Machine-learning estimates for materials that may not exist.

| Formula | Theory | Remark | n-SBH [eV] |
|---|---|---|---|
| monolayer ZrSe3 on Sc(0001) | ML-r2SCAN+rVV10 with HSE06 band edges | this method failed a lab check | 0.04 |
| monolayer SnS on CoSi2(111) | ML-r2SCAN+rVV10 with HSE06 band edges | this method failed a lab check | 1.32 |
| Os(10-10)–ML PbI2 interface | ML-r2SCAN+rVV10 with HSE06 band edges | this method failed a lab check | 0.22 |
| monolayer WSi2N4 on TaSe2 | ML-r2SCAN+rVV10 with HSE06 band edges | this method failed a lab check | 2.33 |